| compound | theory | intergranular segregation free energy [eV] |
|---|---|---|
| H dissolved in Au at 800 K | ML-r2SCAN | -0.12 |
| Tl in Al at 900 K | ML-r2SCAN | -0.73 |
| F dissolved in Mo at 900 K | ML-r2SCAN | -2.62 |
| S dissolved in Ti at 700 K | ML-r2SCAN | -0.48 |